Surrogate-model predictions

compound; functional; remark; work of separation [J/m²]
film of Fm3̄m Co₂FeAl (100) on I4/mmm SrO₂ (001); ML-predicted r²SCAN+rVV10; this method failed a lab check: work of separation; 3.34
film of Pnma Nb₂C (100) on Pm3̄n V₃Ge (100); ML-predicted r²SCAN+rVV10; -; 4.98
film of R3̄m Ba₃As₂O₈ (0001) on R3m MoS₂ (0001); ML-predicted r²SCAN+rVV10; -; 0.29
film of I4/mcm V₅Si₃ (100) on I4/mmm TaNi₂ (001); ML-predicted r²SCAN+rVV10; -; 4.6
P63/mmc Na3Sb(10-10) on Cmm2 V2MoO8(010); ML-predicted r²SCAN+rVV10; -; 1.34
film of Cmcm CaTi₂O₄ (001) on P3₁21 IrGe₄ (101̄1); ML-predicted r²SCAN+rVV10; -; 1.59
I41/amd CaCrO4(100) on P-4m2 HgCdTe2(100) [zincblende (110)]; ML-predicted r²SCAN+rVV10; -; 0.49
film of Fm3̄m PtIn₂ (111) on P4₂/nmc Nb₄O₅ (101); ML-predicted r²SCAN+rVV10; -; 1.68
film of Fm3̄m ScS (100) on P3̄m1 Li₂CeP₂ (0001); ML-predicted r²SCAN+rVV10; this method failed a lab check: work of separation; 0.8
Fm-3m HoTe(100) on P-6m2 ZrTe(10-10); ML-predicted r²SCAN+rVV10; -; 0.67
film of P6/mmm YCu₅ (0001) on Pmmn Ag₃Sn (001); ML-predicted r²SCAN+rVV10; -; 2.56
film of Fm3̄m NbN (100) on Pnma BaCl₂ (100); ML-predicted r²SCAN+rVV10; this method failed a lab check: work of separation; 0.54
Im-3m V(110) on Pm-3n Nb3Sn(100); ML-predicted r²SCAN+rVV10; -; 4.24
CuAu (101) coating on CaO (110); ML-predicted r²SCAN+rVV10; this method failed a lab check: a work of adhesion's change between two substrates; 1.51
film of P3̄m1 Zr₅Te₆ (101̄0) on P4₂/mnm TaO₂ (110); ML-predicted r²SCAN+rVV10; -; 1.75
Ba (110) coating on ZrN (001); ML-predicted r²SCAN+rVV10; this method has passed no lab check, and failed one on pairs that react; 0.98
P63mc InN(10-10) on P3121 BaZnO2(10-10); ML-predicted r²SCAN+rVV10; -; 1.7
film of P6₃/mmc Re (101̄0) on P6/mmm CoSn (0001); ML-predicted r²SCAN+rVV10; -; 5.27
film of I4/mmm WSi₂ (110) on Im3̄m Ta (100); ML-predicted r²SCAN+rVV10; -; 4.57
film of Pnma K₂SO₄ (001) on F4̄3m BP (100); ML-predicted r²SCAN+rVV10; -; 0.26
film of P6̄m2 TaN (101̄0) on Cmcm BaZnOS (010); ML-predicted r²SCAN+rVV10; this method failed a lab check: work of separation; 0.41
film of Fm3̄m PtSn₂ (111) on P6/mmm YSi₂ (112̄0); ML-predicted r²SCAN+rVV10; -; 1.07
film of Pnma BaCl₂ (100) on P4₂/mnm Bi₂MgO₆ (100); ML-predicted r²SCAN+rVV10; -; 0.8
film of C2/m NbTe₂ (201̄) on Im3̄m Nb (100); ML-predicted r²SCAN+rVV10; -; 2.48